Estimated by a model fitted to DFT

B on Zr's site next to Sr on Zr's site in monoclinic ZrO2 [P21/c] was studied in ML-predicted HSE06, where its E$_{b}$ for $\mathrm{B_{Zr}}^{1-}$ + $\mathrm{Sr_{Zr}}^{0}$ → ($\mathrm{B_{Zr}}$-$\mathrm{Sr_{Zr}}$)$^{1-}$ (positive = bound) equals 1.94 eV.
Within surrogate HSE06, the ($\mathrm{In_{Ga}}$ + $\mathrm{Sn_{Ga}}$) complex in wurtzite GaN [P6$_{3}$mc, no. 186] is found to have an E$_{b}$ for neutral defects (positive = bound) of -0.02 eV.
Within ML-HSE06, the ($\mathrm{Ca_{Al}}$ + $\mathrm{Na_{i}}$) complex in wurtzite AlN [P6$_{3}$mc, no. 186] is found to have an E$_{b}$ for $\mathrm{Ca_{Al}}^{1-}$ + $\mathrm{Na_{i}}^{1+}$ → ($\mathrm{Ca_{Al}}$-$\mathrm{Na_{i}}$)$^{0}$ (positive = bound) of 0.79 eV.
Be on B's site next to interstitial Co in h-BN [P63/mmc] was studied in ML-estimated HSE06, where its E$_{b}$ for Fermi energy at mid-gap (positive = bound) equals 1.7 eV.
Within ML-HSE06, vanadium at the C position adjacent to a native C interstitial in 4H-SiC [P6$_{3}$mc, no. 186] is found to have an E$_{b}$ for $\mathrm{vanadium_{C}}^{1+}$ + $\mathrm{C_{i}}^{1+}$ → ($\mathrm{vanadium_{C}}$-$\mathrm{C_{i}}$)$^{2+}$ (positive = bound) of 1.09 eV.
Within ML-HSE06, the ($\mathrm{Sb_{Si}}$ + $\mathrm{Cu_{i}}$) complex in diamond cubic Si [Fd-3m, no. 227] is found to have an E$_{b}$ for $\mathrm{Sb_{Si}}^{1+}$ + $\mathrm{Cu_{i}}^{0}$ + e⁻ → ($\mathrm{Sb_{Si}}$-$\mathrm{Cu_{i}}$)$^{0}$ (positive = bound) of 0.25 eV.
The ($\mathrm{O_{C}}$ + $\mathrm{K_{i}}$) complex in diamond (C) was studied in surrogate HSE06, where its E$_{b}$ for Fermi energy at the conduction band edge (positive = bound) equals 5.13 eV.
Within surrogate HSE06, Ge on Zn's site next to a vacancy of Ga in InGaZnO4 [P2/m] (an ordered alloy) is found to have an E$_{b}$ for $\mathrm{Ge_{Zn}}^{2+}$ + $\mathrm{Vac_{Ga}}^{0}$ → ($\mathrm{Ge_{Zn}}$-$\mathrm{Vac_{Ga}}$)$^{2+}$ (positive = bound) of 0.4 eV.
The ($\mathrm{Ni_{Ge}}$ + $\mathrm{Sn_{Ge}}$) complex in rutile GeO$_{2}$ [P4$_{2}$/mnm, no. 136] was studied in ML-predicted HSE06, where its E$_{b}$ for Fermi energy at mid-gap (positive = bound) equals 0.01 eV.
The ($\mathrm{S_{O}}$ + $\mathrm{H_{i}}$) complex in ferroelectric orthorhombic HfO$_{2}$ was studied in surrogate HSE06, where its E$_{b}$ for $\mathrm{S_{O}}^{4+}$ + $\mathrm{H_{i}}^{1+}$ → ($\mathrm{S_{O}}$-$\mathrm{H_{i}}$)$^{5+}$ (positive = bound) equals -0.34 eV.
Within surrogate HSE06, the ($\mathrm{Cu_{Zn}}$ + $\mathrm{Si_{O}}$) complex in wurtzite ZnO [P6$_{3}$mc, no. 186] is found to have an E$_{b}$ for $\mathrm{Cu_{Zn}}^{0}$ + $\mathrm{Si_{O}}^{0}$ → ($\mathrm{Cu_{Zn}}$-$\mathrm{Si_{O}}$)$^{0}$ (positive = bound) of 0.81 eV.
The ($\mathrm{Mg_{Ga}}$ + $\mathrm{Ga_{i}}$) complex in zinc-blende GaAs was studied in ML-HSE06, where its E$_{b}$ for $\mathrm{Mg_{Ga}}^{1-}$ + $\mathrm{Ga_{i}}^{1+}$ → ($\mathrm{Mg_{Ga}}$-$\mathrm{Ga_{i}}$)$^{0}$ (positive = bound) equals 0.59 eV.